Estimated by a model fitted to DFT

Within ML-estimated r²SCAN, interstitial iron (Fe_i) diffusion in hafnium silicate (HfSiO4) (I4_1/amd) (zircon-type, q = +2) is found to have a migration barrier of 0.55 eV. Within surrogate HSE06, As migration by the vacancy mechanism in HfO2 (P21/c) (monoclinic, on O's site, paired with a vacancy of O, charge +1) is found to have a migration barrier of 2.9 eV.